Approximate values from a learned model for materials that may not exist (not first-principles results)

Ba1 Cd2 P2 [P-3m1], at T = 300 K; ML-r2SCAN+rVV10; isotopically pure lattice thermal conductivity: 5 W/(m·K)
niobium trialuminide/O-terminated diamond(111) metal-semiconductor junction; ML-r2SCAN with HSE06 band edges (remark: this method failed a lab check); Schottky barrier Φn: 3.0 eV
Ag3 Al1 Zn7 [P3m1], neutral aluminum vacancy defect, under aluminum-rich conditions; ML-r2SCAN; defect formation enthalpy ΔHf: 0.5 eV
molybdenum disulfide monolayer–a-Ge0.9Si0.1O2 interface; ML-r2SCAN with hybrid band edges (remark: a learned potential made the glass; this method failed a lab check); electron tunneling barrier: 1.0 eV
C20H10Sb4O2 [P-1]; ML-r2SCAN+rVV10; electron band mass: 1.7 m0
As1 Ge1 Pd4 [Pnma]; ML-r2SCAN; shear modulus: 31 GPa
amorphous SiBaGaON (26.6 at.% Si, 7.9 at.% Ba, 7.1 at.% Ga, 31.5 at.% O and 26.9 at.% N); ML-r2SCAN (remark: a learned potential made the glass); static dielectric constant: 10
titanium aluminide (101)/titanium carbide (110) interface; ML-r2SCAN+rVV10 (remark: this method failed a lab check); work of separation W_sep: 4.8 J/m2
amorphous Bi-Se-Al-As (25 at.% Se, 24 at.% Al and 3 at.% As, balance Bi); ML-r2SCAN+rVV10 (remark: a learned potential made the glass); formation energy E_f: -0.3 eV per atom
monolayer InSe on Ni(111); ML-r2SCAN+rVV10; ideal work of separation (unrelaxed): 1.0 J/m2
amorphous titanium hafnium aluminum oxide (Hf/(Ti+Hf+Al) = 0.21, Al/(Ti+Hf+Al) = 0.09); ML-r2SCAN+rVV10 (remark: a learned potential made the glass); mass density ρm: 5.2 g/cc
Ca1 F6 Sn1 [R-3], (11-20) surface plane, from the bulk band edges; ML-HSE06; valence band maximum below the vacuum level: 11.8 eV
scandium(0001)/bismuth oxybromide monolayer contact; ML-r2SCAN+rVV10; ideal work of separation (unrelaxed): 1.6 J/m2
Ca1 O6 Sr1 Ti2 [R3]; ML-r2SCAN; compression modulus: 149 GPa
lanthanum gallium garnet [Ia-3d], fluorine on the oxygen site; an ML model of the study of a defect (r2SCAN, against HSE06's band edges, with one trapped carrier's self-interaction removed) (remark: further charges may be stable); mid-gap defect formation energy in the most favourable chemical-potential limit: -0.3 eV
amorphous aluminum germanium oxide (Ge/(Al+Ge) = 0.34); ML-r2SCAN (remark: a learned potential made the glass); estimated band gap (tail states included): 3.8 eV
Fe3 Ga1 Ti2 [C2/m]; ML-PBEsol; shear modulus: 85 GPa
nickel ditelluride/bismuth oxybromide monolayer contact; ML-r2SCAN+rVV10 with HSE06 band edges (remark: this method failed a lab check); Schottky barrier Φn: -0.2 eV
In1 La4 Sc2 Sn1 [P-43m]; ML-r2SCAN; ωp: 2.5 eV
graphite/tin monosulfide monolayer contact; ML-r2SCAN+rVV10 with HSE06 band edges (remark: this method failed a lab check); Schottky barrier Φn: 1.6 eV
Ag1 Ba1 S1 Sc1 Te2 [Cmcm]; ML-r2SCAN+rVV10 (remark: without LO-TO splitting); highest phonon wavenumber at q = 0 (without LO–TO splitting): 269 cm^-1
Cu3 Ir1 Nb4 Rh2 Zn6 [R-3m]; ML-r2SCAN; compression modulus: 179 GPa
Ni3Au4 [I4/mmm]; ML-r2SCAN; compression modulus: 165 GPa
SrPd2Ga5 [Immm]; ML-r2SCAN; compression modulus: 78 GPa